Estimates for ideal, clean interfaces

P2_12_12 Pd7Se4(110) deposited on Cmcm Y3Ge4(001) / estimated r2SCAN+rVV10 / W_sep: 2.84 J m⁻²
P-6m2 TaN(10-10) deposited on Fd-3m HfMo2(110) / estimated r2SCAN+rVV10 / W_sep: 4.08 J m⁻²